Surrogate-model predictions

estimated HSE06 predicts that aluminum on a lattice site complexed with chromium on a lattice site in cubic diamond (carbon) has an E$_{bind}$ for neutral defects (energy released on pairing) of 2.5 eV. estimated HSE06 gives molybdenum incorporated on the hafnium sublattice complexed with a vacancy on the hafnium sublattice in m-hafnia an E$_{bind}$ for (Mo$_{Hf}$-V$_{Hf}$)$^{2+}$ formed from Mo$_{Hf}^{2+}$ + V$_{Hf}^{0}$ (energy released on pairing) of -0.06 eV.